ML-r2SCAN meta-GGA predicts that tetragonal Pt2Rh2Mg [No. 127] has a plasma frequency of 4.5 eV.

ML-r2SCAN meta-GGA gives rhombohedral Ru5Ta4Ge [No. 146] a plasma frequency of 2.1 eV.

ML-r2SCAN meta-GGA predicts that orthorhombic Fe3Hf2H6 [No. 43] has a plasma frequency of 2.0 eV.

ML-r2SCAN meta-GGA predicts that orthorhombic Ni4Ca3Si4 [No. 59] has a ħω_p (r²SCAN) of 3.3 eV.

ML-r²SCAN, from the Fermi surface gives orthorhombic Fe3Co21SiNi8 [No. 71] a ⟨ħω_p⟩ of 5.1 eV.

ML-r2SCAN meta-GGA predicts that tetragonal W7ScLa9N19 [No. 139] has a plasma frequency of 3.1 eV.

ML-r2SCAN meta-GGA gives orthorhombic Au5PdRh6 [No. 71] a plasma frequency of 4.6 eV.

ML-r2SCAN meta-GGA gives Sr4Os3O10 [Cmce] a plasma frequency of 2.1 eV.

ML-r2SCAN meta-GGA gives monoclinic AuHfLaAs3 [No. 5] a plasma frequency of 2.8 eV.

an ML model of the bands' velocities (r²SCAN, with PBEsol's spin-orbit correction) predicts that triclinic BiCo2CdZr12Sb5 [No. 1] has a ħω_p (r²SCAN) of 1.9 eV.

ML-r²SCAN+rVV10 gives tetragonal Zr2Sc4P3AuS3 [No. 119] a plasma frequency of 3.2 eV.

ML-r2SCAN meta-GGA gives orthorhombic Au3Zn6Pa2Sc4 [No. 63] a plasma frequency of 2.2 eV.

ML-r2SCAN meta-GGA gives tetragonal PtCo2Cr [No. 123] a plasma frequency of 4.7 eV.

ML-r²SCAN+rVV10 predicts that Cu4MoAsSe5O2 [F-43m] has a plasma frequency of 1.5 eV.

ML-r2SCAN meta-GGA gives tetragonal W2NaKO6 [No. 123] a ħω_p (r²SCAN) of 4.5 eV.

ML-r2SCAN meta-GGA predicts that tetragonal Ru4Nb5 [No. 139] has a plasma frequency of 3.8 eV.

ML-r2SCAN meta-GGA gives tetragonal NMg4Pd15 [No. 123] a plasma frequency of 4.1 eV.

ML-r2SCAN meta-GGA predicts that tetragonal Sn4LaBa [No. 121] has a plasma frequency of 2.7 eV.

ML-r2SCAN meta-GGA predicts that tetragonal Ni5CaSi2 [No. 139] has a plasma frequency of 3.6 eV.

ML-r²SCAN+rVV10, from the Fermi surface predicts that tetragonal BiIn2K2As [No. 99] has a ⟨ħω_p⟩ of 2.6 eV.

ML-r²SCAN+rVV10 gives monoclinic Bi7Sb6P6 [No. 14] a plasma frequency of 2.3 eV.

ML-r2SCAN meta-GGA gives Ti2NiPt [P4/mmm] a plasma frequency of 5.0 eV.

ML-r2SCAN meta-GGA gives orthorhombic Ni5Ga4La [No. 35] a plasma frequency of 3.5 eV.

ML-r2SCAN meta-GGA gives cubic Al2Re3B [No. 213] a plasma frequency of 2.5 eV.